Estimates from a network trained on simulations (not calculations)

monoclinic Na3Bi(BO3)(PO4) (P21/m, #11) by ML-r2SCAN => total (electronic + ionic) dielectric constant 11
triclinic Sr2CaTe2W4O21 (P-1, #2) by ML-HSE06 => total (electronic + ionic) dielectric constant 14